The following values are all machine-learning estimates of the named functional's results, rather than calculations or measurements. Some random noise has been added.

Question: For one As atom in place of a host Si atom located at the Si(111)/HfH2 boundary (remark: an idealized interface), what is the energy of segregation (dopant at the optimal interface site minus dopant in the semiconductor) in ML-r2SCAN? Answer: about -1.05 eV.
Density functional theory with ML-r2SCAN puts the interface segregation energy (referenced to the dopant inside the semiconductor, negative if the best interface site attracts it) for an interface between ZrGe (FeB type) and Si(001) containing interstitial Zn (remark: an idealized interface) at about -2.9 eV.
Evaluating the segregation energy (best interface site versus semiconductor bulk, negative values favour pile-up) for the W interstitial at the plane of contact between PtGe2 and Ge(001) (remark: an idealized interface) with ML-r2SCAN gives -2.80 eV.
Property: segregation energy (final minus initial energy as the dopant leaves the semiconductor interior for the best interface site); system: interstitial C in the interfacial region of VPd3/SiGe(001) (remark: an idealized interface); ML-r2SCAN value: -1.6 eV.
Our ML-r2SCAN estimate of the interfacial segregation energy (energy at the preferred interface site, taking the semiconductor interior as zero) for one Cu atom in an interstitial position in the interfacial region of amorphous HfO2/Si(001) (remark: an idealized interface; a learned potential made the glass) is 0.0 eV.
The ML-r2SCAN value of the interface segregation energy for substitutional Sn at the CuTe/Si(110) interface (remark: an idealized interface) is -0.3 eV.
ML-r2SCAN predicts the segregation energy (dopant energy at the best interface site minus that inside the semiconductor) for a single C atom replacing Si at the interface that Si(111) forms with Zn (remark: an idealized interface) to be 0.03 eV.
We consider Sb occupying one Si site at the boundary between Si(111) and a film of Zr2Si (remark: an idealized interface), for which the ML-r2SCAN dopant segregation energy is -1.1 eV.
If you need the interface segregation energy for the Be_Si substitutional defect at the buried interface of Nb (bcc)-covered Si(110) (remark: an idealized interface), ML-r2SCAN gives -2.2 eV.
With the ML-r2SCAN functional, the segregation energy per atom (most stable interface position minus a position inside the semiconductor) for substitutional Se at the junction of amorphous SiO1.22N0.52 and SiGe(001) (remark: an idealized interface; a learned potential made the glass) works out to about -2.2 eV.
According to ML-r2SCAN, the interfacial segregation energy (energy at the preferred interface site, taking the semiconductor interior as zero) for a single Ti interstitial placed at the NiGe-on-Si(001) interface (remark: an idealized interface) equals about -2.25 eV.
Note that the ML-r2SCAN segregation energy per atom (most stable interface position minus a position inside the semiconductor) for the amorphous Ga0.7La0.3O1.5/Si(001) heterointerface hosting the Ge-on-Si substitution (remark: an idealized interface; a learned potential made the glass) is 0.15 eV.
In the ML-r2SCAN description of the La/SiGe(110) heterointerface hosting C at a site normally held by Si (remark: an idealized interface), the dopant segregation energy (best interface site relative to the semiconductor interior, negative if the interface is preferred) is -1.4 eV.
Based on ML-r2SCAN, the interfacial segregation energy for the LaSi (FeB type)/Ge(001) heterointerface hosting the Ag_i defect (remark: an idealized interface) is estimated at about -3.0 eV.
